Estimated by a model fitted to DFT

- zinc-blende SiGe, nearest-neighbor pair of a beryllium interstitial and a Zn_Si substitution, an ordered alloy: ML-predicted HSE06 binding energy (positive if they attract) (Zn_Si(-2) + Be_i(+2) → Zn_Si–Be_i(0)) 1.82 eV
- 2H-MoS2, Fe replacing a Mo atom next to a vacancy on the S site: ML-estimated HSE06 energy gain upon Fe_Mo(0) + v_S(0) → Fe_Mo–v_S(0) 0.09 eV
- beta-SiC, Al on C's site next to interstitial Cu: estimated HSE06 pair binding energy for a Fermi level at the valence band's top 0 eV
- HfZrO4 (space group Pc), Mn on Hf's site next to Sr on Hf's site, an ordered alloy: estimated HSE06 binding energy (positive if they attract) (Mn_Hf(0) + Sr_Hf(-2) → Mn_Hf–Sr_Hf(-2)) 0.27 eV
- β-Ga2O3 (space group C2/m), substitutional lithium on the gallium sublattice next to interstitial nitrogen: ML-predicted HSE06 binding energy (positive if they attract) (Li_Ga(-2) + N_i(+1) → Li_Ga–N_i(-1)) 1.79 eV
- hafnon, HfSiO4, complex of substitutional La on the Hf site and a single Y atom replacing Hf at nearest-neighbour separation: ML-predicted HSE06 fixed-charge binding energy (q = +1) 0.09 eV
- zinc-blende GaAs (space group F-43m), N_As substitutional defect in the first coordination shell of the Hf_Ga substitutional defect: surrogate HSE06 binding energy (positive if they attract) (Hf_Ga(+1) + N_As(0) + e⁻ → Hf_Ga–N_As(0)) 0.42 eV
- quartz-type GeO2, Se-on-O substitution next to substitutional P on the Ge site: surrogate HSE06 binding energy for P_Ge(+1) + Se_O(+2) → P_Ge–Se_O(+3) -1.37 eV
- monoclinic ZrO2, substitutional Al on the Zr site in the first coordination shell of a single Zr vacancy: ML-predicted HSE06 binding energy in the neutral charge state 1.09 eV
- In0.5Ga0.5As, with In and Ga in alternate (001) planes (the real alloy is mostly random), H interstitial with Zr at a site normally held by Ga as its nearest neighbour: ML-HSE06 pair binding energy at total charge 0 0.13 eV
- diamond-cubic Ge, Mg replacing a Ge atom paired with a Cr_i interstitial: ML-predicted HSE06 binding energy (Fermi level at the conduction band's bottom) 0.9 eV
- bixbyite Y2O3, S replacing an O atom paired with Se on the O site: ML-estimated HSE06 pair binding energy for a Fermi level at the conduction band's bottom 0.42 eV